Predictions of a model fitted to DFT for possibly hypothetical materials:

## CoNiP2 in Pmc2_1
ML-DFT (r2SCAN) results
electron-phonon resistivity at 300 K: 33.5 μΩ·cm

## La4N2Te2O in C2/m
ML-r2SCAN+rVV10 results
hole effective mass: 0.71 m_e